ML-r2SCAN+rVV10 gives K3Ca2I2Br5 in I4/mmm, tetragonal an energy separation between the two highest valence bands of 0.000 eV.
ML-r2SCAN+rVV10 predicts that Tl3SbBr6 in P2_1/c, monoclinic has an energy separation between the two highest valence bands of 0.072 eV.
ML-DFT-r2SCAN gives Sr4AlTaO8 in Cmmm, orthorhombic an energy separation between the two highest valence bands of 0.013 eV.
ML-r2SCAN+rVV10 predicts that boron monoselenide in R-3m, rhombohedral has an energy separation between the two highest valence bands of 1.040 eV.
ML-r2SCAN+rVV10 predicts that AgZn3ScSe5 in R3m, rhombohedral has an energy separation between the two highest valence bands of 0.004 eV.
ML-r2SCAN+rVV10 gives RhHf6Mo11O48 in Cm, monoclinic an energy separation between the two highest valence bands of 0.098 eV.
ML-DFT-r2SCAN gives Sr5Li2V4PtO17 in P-3m1, trigonal an energy separation between the two highest valence bands of 0.022 eV.
ML-DFT-r2SCAN predicts that Sr2TeS5 in P-1, triclinic has an energy separation between the two highest valence bands of 0.332 eV.
ML-DFT-r2SCAN gives Ca2ZnN2 in Cm an energy separation between the two highest valence bands of 0.101 eV.
ML-r2SCAN+rVV10 predicts that MnGe20H8S in Fddd, orthorhombic has an energy separation between the two highest valence bands of 0.006 eV.
ML-r2SCAN+rVV10 gives C2O3 in P2_12_12_1, orthorhombic an energy separation between the two highest valence bands of 0.001 eV.
ML-r2SCAN+rVV10 predicts that Cs2NaBP2 in C2/m, monoclinic has an energy separation between the two highest valence bands of 0.029 eV.
ML-DFT-r2SCAN predicts that thallium hexafluorosilicate in R-3m, rhombohedral has an energy separation between the two highest valence bands of 0.038 eV.
ML-r2SCAN+rVV10 predicts that TaAsF8 in P2_1/m, monoclinic has an energy separation between the two highest valence bands of 0.009 eV.
ML-r2SCAN+rVV10 gives KTbS2 in R-3m, rhombohedral an energy separation between the two highest valence bands of 0.000 eV.
ML-DFT-r2SCAN gives RbH2PO3Ir in Cm, monoclinic an energy separation between the two highest valence bands of 0.503 eV.